Formula	Method	Remark	Result
In0.3125Al0.6875As0.6875Sb0.3125/InAs0.625P0.1875Sb0.1875 on InP(001)	ML-HSE06 + SOC	this method failed a lab check	valence band offset of In0.3125Al0.6875As0.6875Sb0.3125 with respect to InAs0.625P0.1875Sb0.1875 -0.3 eV
Zn0.3125Cd0.6875S/InP on InP(001)	ML-HSE06 + SOC	this method failed a lab check	valence band offset of Zn0.3125Cd0.6875S with respect to InP -0.8 eV
Al0.5Ga0.5N/In0.125Al0.5625Ga0.3125N, pseudomorphic on Al0.875Ga0.125N(10−10)	ML-HSE06 + SOC	this method failed a lab check	valence band offset of Al0.5Ga0.5N with respect to In0.125Al0.5625Ga0.3125N -0.2 eV
In0.5Ga0.5As0.9375Sb0.0625/In0.25Al0.75As, pseudomorphic on In0.125Al0.875Sb(001)	ML-HSE06 + SOC	this method failed a lab check	valence band offset of In0.5Ga0.5As0.9375Sb0.0625 with respect to In0.25Al0.75As 0.3 eV